Machine-learning estimates, not calculations

Formula & Symmetry & Case & Theory & Migration barrier [eV] \\
\hline
SiC & P63mc & vanadium migration by the interstitial mechanism, 4H, charge 0 & ML-predicted HSE06 hybrid DFT & 2.81 \\
TaN & P-6m2 & Na migration by the vacancy mechanism, WC-type, on N's site, paired with a vacancy of N & surrogate r2SCAN meta-GGA & 4.41 \\
rhombohedral lanthanum aluminum oxide (LaAlO₃) & R3̄c & vanadium diffusing interstitially, rhombohedral, q = +5 & ML-estimated r2SCAN meta-GGA & 2.72 \\
Si & Fd-3m & I migration by the interstitial mechanism, diamond-cubic, charge +1 & ML-r2SCAN meta-GGA & 1.75 \\
cubic germanium (Ge) & Fd3̄m & carbon diffusing interstitially, diamond-cubic, q = +2 & estimated r2SCAN meta-GGA & 0.65 \\
hexagonal boron nitride (BN) & P6₃/mmc & chromium diffusing interstitially, hexagonal, q = +3 & ML-HSE06 hybrid DFT & 0.96 \\
tetragonal stannic oxide (SnO₂) & P4₂/mnm & niobium diffusing interstitially, rutile, q = +3 & ML-r2SCAN meta-GGA & 1.42 \\
GaAs & F-43m & Mn migration by the vacancy mechanism, zinc-blende, on Ga's site, paired with a vacancy of Ga, charge +1 & surrogate HSE06 hybrid DFT & 2.23 \\
trigonal germanium oxide (GeO₂) & P3₁21 & vanadium diffusing interstitially, α-quartz, q = +1 & surrogate HSE06 hybrid DFT & 0.97 \\
cubic indium sesquioxide (In₂O₃) & Ia3̄ & tantalum diffusing interstitially, bixbyite, q = +3 & ML-estimated r2SCAN meta-GGA & 1.77 \\
cubic cadmium(II) telluride (CdTe) & F4̄3m & titanium diffusing interstitially, zinc-blende, q = +3 & surrogate HSE06 hybrid DFT & 1.23 \\
monoclinic zirconium oxide (ZrO₂) & P2₁/c & silicon diffusing interstitially, monoclinic, q = +2 & ML-HSE06 hybrid DFT & 2.59 \\
tetragonal titania (TiO₂) & P4₂/mnm & hafnium diffusing interstitially, rutile, q = +2 & ML-predicted r2SCAN meta-GGA & 1.83 \\
tetragonal InGaAs₂ & P4̄m2 & niobium diffusing interstitially, ordered zinc-blende, q = 0 & ML-r2SCAN meta-GGA & 0.97 \\
MoS2 & P63/mmc & W migration by the interstitial mechanism, bulk 2H, charge +3 & ML-predicted r2SCAN meta-GGA & 1.45 \\
cubic scandium(III) oxide (Sc₂O₃) & Ia3̄ & cobalt diffusing interstitially, bixbyite, q = +3 & estimated r2SCAN meta-GGA & 2.06 \\
cubic magnesia (MgO) & Fm3̄m & germanium diffusing interstitially, rock-salt, q = +4 & ML-r2SCAN meta-GGA & 2.39 \\
cubic SiGe & F4̄3m & aluminum diffusing interstitially, ordered zinc-blende, q = +3 & estimated r2SCAN meta-GGA & 1.08 \\
WSe2 & P63/mmc & Ta migration by the interstitial mechanism, bulk 2H, charge -1 & estimated r2SCAN meta-GGA & 1.81 \\
cubic nickel (Ni) & Fm3̄m & nickel-vacancy-assisted migration of nickel-site platinum, fcc & ML-predicted r2SCAN meta-GGA & 1.42 \\
monoclinic gallia (Ga₂O₃) & C2/m & oxygen-vacancy-assisted migration of oxygen-site bromine, β-phase, q = +1 & estimated r2SCAN meta-GGA & 3.74 \\
rhombohedral yttrium oxide fluoride (YOF) & R3̄m & arsenic diffusing interstitially, rhombohedral, q = -1 & ML-r2SCAN meta-GGA & 1.23 \\
monoclinic hafnium dioxide (HfO₂) & P2₁/c & oxygen-vacancy-assisted migration of oxygen-site arsenic, monoclinic, q = -1 & ML-predicted r2SCAN meta-GGA & 3.23 \\
tetragonal zirconium orthosilicate (ZrSiO₄) & I4₁/amd & cadmium diffusing interstitially, zircon-type, q = 0 & estimated r2SCAN meta-GGA & 0.11 \\
cubic tantalum metal (Ta) & Im3̄m & tantalum-vacancy-assisted migration of tantalum-site sodium, bcc & estimated r2SCAN meta-GGA & 1.02 \\
cubic carbon (C) & Fd3̄m & iron diffusing interstitially, diamond-cubic, q = +1 & ML-r2SCAN meta-GGA & 1.83 \\
hexagonal beryllia (BeO) & P6₃mc & oxygen-vacancy-assisted migration of oxygen-site carbon, wurtzite, q = -2 & ML-predicted r2SCAN meta-GGA & 5.24 \\
trigonal lanthanum(III) oxide (La₂O₃) & P3̄m1 & lanthanum-vacancy-assisted migration of lanthanum-site silver, hexagonal, q = -5 & ML-HSE06 hybrid DFT & 1.34 \\
AlAs & F-43m & Sn migration by the interstitial mechanism, zinc-blende, charge 0 & ML-r2SCAN meta-GGA & 1.06 \\
orthorhombic titanium disilicide (TiSi₂) & Fddd & silicon-vacancy-assisted migration of silicon-site hydrogen, C54 & surrogate r2SCAN meta-GGA & 0.92 \\
hexagonal tungsten disulphide (WS₂) & P6₃/mmc & chlorine diffusing interstitially, bulk 2H, q = -1 & estimated HSE06 hybrid DFT & 1.04 \\
cubic yttrium(III) oxide (Y₂O₃) & Ia3̄ & chlorine diffusing interstitially, bixbyite, q = +1 & ML-estimated r2SCAN meta-GGA & 1.51 \\